According to ML-DFT (r2SCAN), amorphous P35Mg26As25Zn14 oxide (remark: a learned potential made the glass) has an ε_s of 7.26.

At the ML-DFT (r2SCAN) level, amorphous Al44Y29Ni27 oxide (remark: a learned potential made the glass) shows an ε_s of 12.7.

According to ML-DFT (r2SCAN), amorphous Ga47Sn33Al13Ta7 oxide (remark: a learned potential made the glass) has an ε_s of 12.8.

According to ML-DFT (r2SCAN), Si–Mg–O–N glass (22.2 at.% Si, 19.7 at.% Mg, 46.5 at.% O and 11.6 at.% N) (remark: a learned potential made the glass) has an ε_s of 7.9.

At the ML-DFT (r2SCAN) level, Ti–Ba–O–N glass (35.2 at.% Ti, 3.9 at.% Ba, 34.1 at.% O and 26.8 at.% N) (remark: a learned potential made the glass) shows an ε_s of 32.5.

According to ML-DFT (r2SCAN), SiBC:H glass (35 at.% Si, 36 at.% B, 19 at.% C and 10 at.% H, 2.275 g/cm3) (remark: a learned potential made the glass) has an ε_s of 15.9.

According to ML-DFT (r2SCAN), Si–La–Al–O–N glass (35.3 at.% Si, 2.8 at.% La, 2 at.% Al, 24 at.% O and 35.9 at.% N) (remark: a learned potential made the glass) has an ε_s of 8.5.

According to ML-DFT (r2SCAN), Zn–Ca–Ga–Sn–O glass (31.7 at.% Zn, 7.1 at.% Ca, 6.1 at.% Ga, 2.4 at.% Sn and 52.7 at.% O) (remark: a learned potential made the glass) has an ε_s of 12.7.

According to ML-DFT (r2SCAN), Lu–Mg–Ti–O glass (22.1 at.% Lu, 14.2 at.% Mg, 5.4 at.% Ti and 58.2 at.% O) (remark: a learned potential made the glass) has an ε_s of 15.4.

At the ML-DFT (r2SCAN) level, amorphous Sn56Zn23Hf13Ti8 oxide (remark: a learned potential made the glass) shows an ε_s of 15.9.

According to ML-DFT (r2SCAN), La–Mg–Si–O glass (21.3 at.% La, 17 at.% Mg, 4.3 at.% Si and 57.4 at.% O) (remark: a learned potential made the glass) has an ε_s of 18.9.

At the ML-DFT (r2SCAN) level, Zn–Ti–Ga–Al–O glass (23.7 at.% Zn, 8.2 at.% Ti, 6.5 at.% Ga, 4.7 at.% Al and 56.9 at.% O) (remark: a learned potential made the glass) shows an ε_s of 14.5.

According to ML-DFT (r2SCAN), Al–Na–O glass (39 at.% Al, 1.6 at.% Na and 59.3 at.% O) (remark: a learned potential made the glass) has an ε_s of 8.4.

At the ML-DFT (r2SCAN) level, Zr–Ti–La–O glass (16.2 at.% Zr, 11.1 at.% Ti, 7.3 at.% La and 65.5 at.% O) (remark: a learned potential made the glass) shows an ε_s of 25.0.

At the ML-DFT (r2SCAN) level, SbSeS glass (atomic ratio Sb:Se:S = 22:23:55) (remark: a learned potential made the glass) shows an ε_s of 13.5.

At the ML-DFT (r2SCAN) level, amorphous Sb48Al30Mg22 oxide (remark: a learned potential made the glass) shows an ε_s of 11.9.

According to ML-DFT (r2SCAN), La–Pb–Si–O glass (26.5 at.% La, 9 at.% Pb, 5.3 at.% Si and 59.3 at.% O) (remark: a learned potential made the glass) has an ε_s of 22.2.

According to ML-DFT (r2SCAN), Zr–Hf–Al–O–N glass (18.8 at.% Zr, 14.4 at.% Hf, 3.7 at.% Al, 45.4 at.% O and 17.7 at.% N) (remark: a learned potential made the glass) has an ε_s of 24.0.

According to ML-DFT (r2SCAN), Zr–Sc–Ta–O glass (21.2 at.% Zr, 9.2 at.% Sc, 3.8 at.% Ta and 65.8 at.% O) (remark: a learned potential made the glass) has an ε_s of 23.0.

At the ML-DFT (r2SCAN) level, Al–Nb–O glass (24.1 at.% Al, 11.3 at.% Nb and 64.5 at.% O) (remark: a learned potential made the glass) shows an ε_s of 12.9.

At the ML-DFT (r2SCAN) level, amorphous Al38Hf32Ca30 oxynitride with 47% N (remark: a learned potential made the glass) shows an ε_s of 14.8.

At the ML-DFT (r2SCAN) level, amorphous B58Ca37Al5 oxynitride with 44% N (remark: a learned potential made the glass) shows an ε_s of 9.1.

At the ML-DFT (r2SCAN) level, amorphous In84Co7Zn6Ge3 oxide (remark: a learned potential made the glass) shows an ε_s of 15.9.

According to ML-DFT (r2SCAN), amorphous La97B3 oxynitride with 5% N (remark: a learned potential made the glass) has an ε_s of 26.9.

According to ML-DFT (r2SCAN), amorphous B36Si36As28 oxide (remark: a learned potential made the glass) has an ε_s of 4.54.

According to ML-DFT (r2SCAN), Ge–Si–O glass (29.3 at.% Ge, 4 at.% Si and 66.7 at.% O) (remark: a learned potential made the glass) has an ε_s of 5.35.

At the ML-DFT (r2SCAN) level, SiSbSeS glass (atomic ratio Si:Sb:Se:S = 19:35:13:33) (remark: a learned potential made the glass) shows an ε_s of 13.5.

At the ML-DFT (r2SCAN) level, amorphous Ge35Hf35Ti16Y14 oxide (remark: a learned potential made the glass) shows an ε_s of 15.0.

At the ML-DFT (r2SCAN) level, amorphous Y52Mg48 oxide (remark: a learned potential made the glass) shows an ε_s of 15.4.

At the ML-DFT (r2SCAN) level, amorphous B62Sr17Ni12Al9 oxide (remark: a learned potential made the glass) shows an ε_s of 6.66.

At the ML-DFT (r2SCAN) level, amorphous Ge72Mo28 oxynitride with 49% N (remark: a learned potential made the glass) shows an ε_s of 12.4.

At the ML-DFT (r2SCAN) level, SiAsSbTe glass (atomic ratio Si:As:Sb:Te = 44:14:5:37) (remark: a learned potential made the glass) shows an ε_s of 14.0.